All results below come from a machine-learned surrogate that estimates what the named method would give; none is a calculation or measurement. Some random noise has been added.

The surrogate HSE06 result for the pairwise binding energy of the nearest-neighbour configuration of an interstitial Li atom and substitutional F on the O site in wurtzite ZnO (remark: all defects neutral) is about 0.0 eV.
[surrogate HSE06] The pair stabilization energy (energy saved by combining two neutral defects into a neutral complex) for the nearest-neighbour pair of one Pd atom in an interstitial position and the Bi_Ga substitutional defect in β-Ga2O3 is 0.8 eV.
When a vacancy left by a missing N atom directly beside one Cr atom in place of a host B atom in bulk hexagonal BN (remark: all defects neutral) is treated with surrogate HSE06, the pairwise binding energy is 3.4 eV.
Here the pair binding energy for an added C atom on top of the layer with an added Al atom on top of the layer as its nearest neighbour in monolayer MoSe2 (remark: all defects neutral) is given by surrogate HSE06 as about 3.19 eV.
Within the surrogate HSE06 approximation, the defect-pair binding energy for the nearest-neighbour pair of a vacancy left by a missing Al atom and Be on the Al sublattice in AlAs (F-43m) (remark: all defects neutral) takes the value 0.8 eV.
The predicted pair binding energy for the 1NN complex of a single W interstitial with Sb on the Ga sublattice in InGaZnO4 (P2/m) (remark: all defects neutral), using surrogate HSE06, is 1.0 eV.
Density functional theory with surrogate HSE06 puts the neutral-pair binding energy (positive when the pair is more stable than its separate neutral parts) for the 1NN complex of one Pd atom in an interstitial position with the B_Si substitutional defect in 4H-SiC at 4.5 eV.
Our surrogate HSE06 estimate of the neutral-pair binding energy for the 1NN complex of an extra Cr atom between lattice sites with the Na interstitial in Si3N4 (P63/m) is 0.8 eV.
Entry for Pd at a site normally held by Sc immediately neighbouring Cl at an interstitial site in bixbyite Sc2O3: surrogate HSE06 neutral-pair binding energy = 1.57 eV.
Within surrogate HSE06, the pairing energy (isolated neutral defects minus neutral pair, positive if bound) for the C_Zr substitutional defect directly beside Cu at an interstitial site in ZrO2 (P21/c) comes to about 1.6 eV.
For a system consisting of Mo at an interstitial site directly beside the Au_i defect in bixbyite Y2O3, the surrogate HSE06 neutral binding energy (referenced to the two isolated neutral defects, positive if pairing is favoured) is 3.45 eV.
Here the pair binding strength (energy by which the neutral pair lies below its separate neutral constituents) for the first-neighbour pair formed by the As monovacancy and the Pd interstitial in AlAs (F-43m) is given by surrogate HSE06 as 3.3 eV.
Q: What is the surrogate HSE06 neutral-pair binding energy (positive when the pair is more stable than its separate neutral parts) for a defect pair in GeO2 (P42/mnm) with a single C interstitial next to a single Al atom replacing Ge? A: 1.3 eV.
Here the pair binding energy (energy of the isolated neutral defects minus that of the neutral pair) for one As atom in place of a host O atom and a single Au atom replacing Sn in adjacent positions in the rutile SnO2 lattice is given by surrogate HSE06 as 1.9 eV.
Based on surrogate HSE06, the neutral binding energy (referenced to the two isolated neutral defects, positive if pairing is favoured) for O on the As sublattice and a single vanadium interstitial on neighbouring sites in GaAs (F-43m) is estimated at 2.0 eV.
Turning to a complex of one W atom in place of a host Mo atom and the Se vacancy at nearest-neighbour separation in monolayer MoSe2, the surrogate HSE06 defect-pair binding energy (all species neutral, positive for attraction) amounts to about 0.7 eV.
